Learned estimates of DFT results for known or invented materials (not calculations):

The (001) facet of Nb8SiW7O32 (space group P4_2mc, no. 105) (from the bulk band edges) was studied in ML-r2SCAN+U, where its VBM depth below vacuum equals 4.70 eV.

Within ML-HSE, the (001) facet of barium zirconate (space group P2_12_12_1, no. 19) (from the bulk band edges) is found to have a VBM depth below vacuum of 6.00 eV.

Within ML-r²SCAN, the (103) surface of Cd2RaO3 (space group Immm) (from the bulk band edges) is found to have a VBM depth below vacuum of 4.08 eV.

The (001) surface of Li2EuSiS4 (space group I-42m) (from the bulk band edges) was studied in ML-r²SCAN, where its VBM depth below vacuum equals 3.29 eV.

Within ML-HSE, the (110) facet of calcium oxide (space group Fm-3m, no. 225) (from the bulk band edges) is found to have a VBM depth below vacuum of 5.06 eV.

Within ML-r²SCAN, the (110) facet of nitrogen (space group Fd-3m, no. 227) (from the bulk band edges) is found to have a VBM depth below vacuum of 8.72 eV.

The (1-11) surface of TlTa4Sb11O32 (space group P1) (from the bulk band edges) was studied in ML-HSE, where its VBM depth below vacuum equals 7.09 eV.

The (100) facet of Bi7InS12 (bismuth indium sulfide) (space group Pm, no. 6) (from the bulk band edges) was studied in ML-HSE, where its VBM depth below vacuum equals 5.88 eV.

The (001) facet of BaCO (space group C2/m, no. 12) (from the bulk band edges) was studied in ML-HSE, where its VBM depth below vacuum equals 4.50 eV.

Within ML-r²SCAN, the (010) facet of TaAsO4 (space group Pnna, no. 52) (from the bulk band edges) is found to have a VBM depth below vacuum of 6.40 eV.

Within ML-HSE, the (100) facet of AlF5 (aluminum fluoride) (space group Pbcm, no. 57) (from the bulk band edges) is found to have a VBM depth below vacuum of 12.06 eV.

The (11-22) facet of Ti2SiO6 (space group P-31m, no. 162) (from the bulk band edges) was studied in ML-r²SCAN, where its VBM depth below vacuum equals 7.44 eV.

Within ML-HSE, the (001) facet of Cs3InAs2 (cesium indium arsenide) (space group Pbca, no. 61) (from the bulk band edges) is found to have a VBM depth below vacuum of 2.25 eV.

Within ML-r2SCAN+U, the (10-2) facet of Sr2PoTeO6 (space group P2_1/c, no. 14) (from the bulk band edges) is found to have a VBM depth below vacuum of 3.96 eV.

Within ML-HSE, the (10-11) facet of sodium phosphide (space group P6_3/mmc, no. 194) (from the bulk band edges) is found to have a VBM depth below vacuum of 2.79 eV.

Within ML-HSE, the (103) facet of Zn3Ba2P2O2 (space group I4/mmm, no. 139) (from the bulk band edges) is found to have a VBM depth below vacuum of 3.66 eV.

Within ML-r²SCAN, the (001) facet of B2Si3O9 (space group C2/m, no. 12) (from the bulk band edges) is found to have a VBM depth below vacuum of 8.64 eV.

Within ML-HSE, the (12-30) facet of strontium vanadate fluorapatite (Sr5V3O12F) (from the bulk band edges) is found to have a VBM depth below vacuum of 7.51 eV.

The (001) surface of Mg2GeSb4 (space group Pnma) (from the bulk band edges) was studied in ML-r²SCAN, where its VBM depth below vacuum equals 4.59 eV.

Within ML-r2SCAN+rVV10, the (10-10) facet of SrMg2Te2 (strontium magnesium telluride) (space group P-3m1, no. 164) (from the bulk band edges) is found to have a VBM depth below vacuum of 3.20 eV.

The (101) facet of Ag2BaSiSe3S (space group P1, no. 1) (from the bulk band edges) was studied in ML-HSE, where its VBM depth below vacuum equals 3.98 eV.

The (130) facet of Ba6Al2O10 (space group I4/m, no. 87) (from the bulk band edges) was studied in ML-r²SCAN, where its VBM depth below vacuum equals 3.32 eV.

Within ML-r²SCAN, the (001) surface of MnFePo2 (space group Pccm) (from the bulk band edges) is found to have a VBM depth below vacuum of 4.64 eV.

Within ML-r²SCAN, the (310) facet of NaAgF4 (sodium silver fluoride) (space group I4/mcm, no. 140) (from the bulk band edges) is found to have a VBM depth below vacuum of 9.18 eV.